compound, method, n-SBH [eV]
TiN(001) deposited on rock salt-type BaO(001), ML-r2SCAN+rVV10 with HSE06 band edges, 0.3
V(110) on SiC(110) (zinc blende structure), ML-r2SCAN+rVV10 with HSE06 band edges, 0.5